# Predictions of a model fitted to DFT for real and hypothetical materials (not first-principles results)

ML-HSE06 gives SiTiRu4Zn2 in P4/mmm a predicted energy gap of 0.0 eV.

ML-r2SCAN predicts that monoclinic LiY$_{2}$SbO$_{6}$ in P2$_{1}$/c has an ion-clamped dielectric constant of 3.8.

ML-r2SCAN with HSE06 band edges predicts that the Sn vacancy (V$_{Sn}$) in cubic LiScSn in F$\bar{4}$3m (at the chemical potential limit most favorable to the defect) (remark: further charges may be stable) has a formation energy ΔE$_{f}$ with the Fermi level at the center of the bandgap of 2.4 eV.

ML-r2SCAN predicts that the (111) tetragonal Pd$_{2}$CuBi surface in P4/mmm has an E$_{vac}$ − E$_{F}$ of 4.4 eV.

ML-r2SCAN predicts that triclinic Mg$_{2}$In$_{3}$Sr in P$\bar{1}$ has an unscreened plasma frequency of 4.3 eV.

ML-r2SCAN+rVV10 predicts that Ta3CAs in Cmcm has a ΔH$_{f}$ of -0.6 eV per atom.

ML-r2SCAN gives triclinic ordered Sc$_{2}$Zn$_{1.5}$Cd$_{0.5}$OsAu in P1 an elastic shear modulus of 42 GPa.

ML-r2SCAN+rVV10 gives orthorhombic In(OH)Se in Cmc2$_{1}$ a predicted energy gap of 0.9 eV.